Properties predicted by machine learning for materials that may not exist (not first-principles results):

* amorphous N63Hf37 oxide: ML-r2SCAN with HSE06's shift (remark: a learned potential made the glass; this method failed a lab check) estimated optical band gap Eg from the Tauc plot 4.36 eV
* amorphous Sn76Mg17Zn7 oxide: ML-r2SCAN with HSE06's shift (remark: a learned potential made the glass; this method failed a lab check) estimated optical band gap Eg from the Tauc plot 2.40 eV